Estimated by a model fitted to DFT

[ML-predicted r2SCAN] aluminum oxide Al2O3 (C2/m), vacancy-assisted diffusion of substitutional W on Al sites, θ-phase, net charge 0: migration barrier = 3.05 eV
[ML-estimated HSE06] 4H-SiC, Mn_i-N_i: binding energy (positive if they attract) (Mn_i(0) + N_i(0) → Mn_i–N_i(0)) = 2.38 eV
[ML-estimated HSE06] alpha-quartz SiO2 (P3_221), F_i-Li_i: binding energy (positive if they attract) (F_i(0) + Li_i(+1) → F_i–Li_i(+1)) = 0.21 eV
[estimated HSE06] monoclinic HfO2 (P2_1/c), Mn_Hf-Sc_Hf (remark: shallow levels aren't counted): transition level above valence band (0/-1) = 1.35 eV